# A fitted model's guesses for possibly hypothetical materials (not simulated directly)

## melt-quenched amorphous silicon yttrium lanthanum oxynitride (Y/(Si+Y+La) = 0.38, La/(Si+Y+La) = 0.19, N/(N+O) = 0.3)
an ML model of a learned potential results
density ρ: 4.59 g/cm³

## amorphous S69Ta31 oxynitride with 11% N
an ML model of a learned potential results
density ρ: 4.24 g/cm³

## melt-quenched amorphous Te0.54Sb0.23Ge0.15S0.08
an ML model of a learned potential results
density ρ: 5.54 g/cm³

## amorphous Sb21As11Ge13Se55
an ML model of a learned potential results
density ρ: 4.71 g/cm³

## melt-quenched amorphous silicon tantalum oxynitride (Ta/(Si+Ta) = 0.23, N/(N+O) = 0.11)
an ML model of a learned potential results
density ρ: 3.47 g/cm³

## amorphous Si52Ta35Mg10Ti3 oxide
an ML model of a learned potential results
density ρ: 4.12 g/cm³

## melt-quenched amorphous silicon scandium oxynitride (Sc/(Si+Sc) = 0.06, N/(N+O) = 0.09)
an ML model of a learned potential results
density ρ: 2.35 g/cm³

## melt-quenched amorphous silicon lanthanum oxynitride (La/(Si+La) = 0.16, N/(N+O) = 0.17)
an ML model of a learned potential results
density ρ: 3.11 g/cm³

## melt-quenched amorphous S0.5As0.26Se0.2Te0.04
an ML model of a learned potential results
density ρ: 3.27 g/cm³

## melt-quenched amorphous Te0.6Ge0.27As0.13
an ML model of a learned potential results
density ρ: 5.24 g/cm³

## melt-quenched amorphous S0.7Ga0.17Sn0.13
an ML model of a learned potential results
density ρ: 3.18 g/cm³

## melt-quenched amorphous Se0.67As0.33
an ML model of a learned potential results
density ρ: 4.23 g/cm³

## amorphous Si63Y37 oxynitride with 27% N
an ML model of a learned potential results
density ρ: 3.67 g/cm³

## melt-quenched amorphous aluminum silicon oxynitride (Si/(Al+Si) = 0.28, N/(N+O) = 0.05)
an ML model of a learned potential results
density ρ: 2.75 g/cm³

## amorphous Ga45S55
an ML model of a learned potential results
density ρ: 3.47 g/cm³

## melt-quenched amorphous Si0.54Al0.38Sr0.08O1.73
an ML model of a learned potential results
density ρ: 2.59 g/cm³

## amorphous Ta38Sc28Mg20Si14 oxide
an ML model of a learned potential results
density ρ: 5.30 g/cm³

## melt-quenched amorphous aluminum silicon oxynitride (Si/(Al+Si) = 0.25, N/(N+O) = 0.09)
an ML model of a learned potential results
density ρ: 2.81 g/cm³

## amorphous As18Si15Se39Te28
an ML model of a learned potential results
density ρ: 4.19 g/cm³

## melt-quenched amorphous Te0.67Sb0.17Ge0.16
an ML model of a learned potential results
density ρ: 5.71 g/cm³

## melt-quenched amorphous Si0.63Y0.2Mg0.17O1.73
an ML model of a learned potential results
density ρ: 2.98 g/cm³

## melt-quenched amorphous Te0.81Si0.08Sb0.07As0.04
an ML model of a learned potential results
density ρ: 5.50 g/cm³

## melt-quenched amorphous Al0.75Ge0.11Sc0.08Y0.06O1.55
an ML model of a learned potential results
density ρ: 3.32 g/cm³

## amorphous Ga18Te82
an ML model of a learned potential results
density ρ: 5.52 g/cm³